Approximate values from a learned model for materials that may not exist

## BaCaAgSb (F-43m)
ML-r2SCAN+rVV10 results
electron band mass: 0.172 m_e

## Tm2SiO5 (P-1)
ML-r2SCAN results
electron band mass: 0.52 m_e

## KPt3AlO8 (P-1)
ML-r2SCAN results
electron band mass: 4.0 m_e

## Mg8Ba3GaSe12 (P2/m)
ML-r2SCAN, without spin-orbit coupling, over all directions results
electron band mass: 1.52 m_e